orthorhombic ordered K$_{0.5}$Rb$_{0.5}$InSb$_4$ [Amm2, orthorhombic], at 300 K by ML-r2SCAN => isotopically pure lattice thermal conductivity 0.73 W/(m K)
monoclinic ordered Al$_{0.75}$InGa$_{0.25}$Te$_{1.5}$Se$_{1.5}$ [Pm, monoclinic], at 300 K by ML-r2SCAN+rVV10 => isotopically pure lattice thermal conductivity 2.03 W/(m K)
tetragonal Ga$_2$GeSe [P$\bar{4}$m2, tetragonal] by ML-r2SCAN+rVV10 => mean lattice thermal conductivity with one isotope of each element at 300 K by the Boltzmann equation in r2SCAN 13.8 W/(m K)
cubic Tl$_3$Co(NO$_2$)$_6$ (thallium cobaltinitrite) [Fm$\bar{3}$, cubic], at 300 K by ML-r2SCAN+U => isotopically pure lattice thermal conductivity 0.73 W/(m K)
triclinic TlIn$_3$Al$_8$P$_{12}$ [P1, triclinic], at 300 K by ML-r2SCAN => isotopically pure lattice thermal conductivity 17.8 W/(m K)
triclinic HAlS$_2$ [P1, triclinic], at 300 K by ML-r2SCAN => isotopically pure lattice thermal conductivity 7.2 W/(m K)
tetragonal CaNiO$_2$ [P4/mmm, tetragonal], at 300 K by ML-r2SCAN => isotopically pure lattice thermal conductivity 16.0 W/(m K)
triclinic Rb$_2$Na$_2$SnAu$_2$Cl$_{12}$ [P$\bar{1}$, triclinic], at 300 K by ML-r2SCAN+rVV10 => isotopically pure lattice thermal conductivity 0.41 W/(m K)